# ML estimates (not simulated directly)

the junction between In0.625Al0.0625Ga0.3125P and In0.0625Ga0.9375As0.9375P0.0625 grown on In0.0625Ga0.9375As(110) was studied in ML-HSE06 + spin-orbit coupling (remark: this method failed a lab check), where its valence band offset ΔEv (positive if lower in In0.0625Ga0.9375As0.9375P0.0625) equals -0.4 eV.
a-In21.5Al16.6Zn2.4O59.5 was studied in ML-r2SCAN+rVV10 (remark: a learned potential made the glass), where its formation energy per atom (E_form) equals -2.3 eV/atom.
Within an ML model of a dielectric-dependent hybrid + spin-orbit coupling, the junction between CaHf0.75Ti0.25O3 and KNbO3 grown on KNbO3(001) (remark: this method failed a lab check) is found to have a valence band offset ΔEv (positive if lower in KNbO3) of -0.3 eV.
Within ML-r2SCAN+rVV10 with HSE06 band edges, RuAl(110) bonded to LiCl(110) is found to have an n-type barrier height of 3.6 eV.
Within ML-r2SCAN, the CoGa/a-HfO2 interface (remark: a learned potential made the glass; this method failed a lab check) is found to have an eWF of 4.0 eV.
a-Ta26.8Na7.6O55.1N10.5 was studied in ML-r2SCAN (remark: a learned potential made the glass), where its static relative permittivity equals 19.
Sn(100) bonded to Ta3N5(110) was studied in ML-r2SCAN+rVV10 (remark: this method failed a lab check), where its work of separation equals 0.8 J/m².
Within ML-RPBE, the (0001) surface plane of trigonal neodymium aluminum carbide NdAl2C2 (P-3m1, trigonal) is found to have a RPBE adsorption energy of N of -0.7 eV.